To the reader: each result here is what a machine-learned model estimates the named functional would give, not a calculation or measurement. Some random noise has been added.

Within the ML-HSE06 approximation, the binding energy for a complex of the Li-on-Al substitution and the V_Al defect at nearest-neighbour separation in zinc-blende AlAs (remark: all defects neutral) takes the value 0.9 eV.
The table lists the ML-HSE06 defect-pair binding energy (all species neutral, positive for attraction) for a complex of one Cl atom in an interstitial position and the Bi_O substitutional defect at nearest-neighbour separation in bixbyite In2O3 as 2.6 eV.
We consider interstitial Sc paired with the Au_i defect at nearest-neighbour distance in GeO2 (P42/mnm), for which the ML-HSE06 defect-pair binding energy (all species neutral, positive for attraction) is 1.5 eV.
Applied to Hf at an interstitial site in the first coordination shell of the Zr-on-Zn substitution in zinc-blende ZnS, ML-HSE06 gives the complex binding energy (sum of the two neutral formation energies minus that of the neutral pair) as about 1.13 eV.
Based on ML-HSE06, the binding energy for one Te atom in place of a host O atom as a nearest neighbour of the Sc-on-Ti substitution in TiO2 (I41/amd) (remark: all defects neutral) is estimated at about 1.17 eV.
The ML-HSE06 pairwise binding energy for the nearest-neighbour pair of W occupying one La site and an extra vanadium atom between lattice sites in LaAlO3 (remark: all defects neutral) is 4.9 eV.
The pair binding energy obtained with ML-HSE06 for SiC (F-43m) containing the Bi-on-C substitution and one Sc atom in an interstitial position as nearest neighbours (remark: all defects neutral) is about 0.0 eV.
Modelling a complex of the Al_i defect and the C interstitial at nearest-neighbour separation in fluorite CaF2 (remark: all defects neutral) with ML-HSE06, one finds that the pair binding energy is about 4.3 eV.
Our ML-HSE06 estimate of the pairwise binding energy for the nearest-neighbour configuration of substitutional Ta on the Be site and the Cu_Be substitutional defect in wurtzite BeO (remark: all defects neutral) is 7.2 eV.
